Estimates from a network trained on simulations for real and hypothetical materials (not calculations)

Compound, Symmetry, Theory, Estimated least direct gap with spin-orbit coupling [eV]
Cs3K3Rb2Na4Cl12, C2/m, ML-r²SCAN+rVV10, 5.26
Sr2CaTe3, Fddd, ML-r²SCAN+rVV10, 2.00
NaInPaCl₆, "P-31c, trigonal", ML-HSE, 3.02
CBTSe, "I222, orthorhombic", ML-r²SCAN+rVV10, 0.66
Rb₅Hf₂F₁₃, "C2/m, monoclinic", ML-HSE, 8.53
Sn₄OS₃, "Pmn2₁, orthorhombic", ML-r²SCAN+rVV10, 1.13
GeO, P212121, ML-r²SCAN, 1.10
LaIn₃Ag₃Mo₂O₁₂, "R-3m, rhombohedral", ML-GW (G₀W₀@r²SCAN), 1.14
NaTlGeSeS₂, "C2/m, monoclinic", ML-HSE, 2.42
InAsP, "P4₁22, tetragonal", ML-r²SCAN, 0.88
Ba2SbAt, R-3m, ML-r²SCAN+rVV10, 1.10
SiSCl, "C2/m, monoclinic", ML-HSE, 3.91